Machine-learning estimates for possibly hypothetical materials.

compound	functional	remark	ΔE_f [eV atom⁻¹]
amorphous Hf58Ti22La20 oxide	ML-r2SCAN+rVV10	a learned potential made the glass	-3.68
a-SiO2-SrO-Y2O3 (molar ratio 83.2:11.6:5.3)	ML-r2SCAN+rVV10	a learned potential made the glass	-3.11